# Machine-learning estimates for materials that may not exist (not first-principles results)

* hexagonal LaCo4Ni4P5 [#180]: ML-r²SCAN compression modulus 191 GPa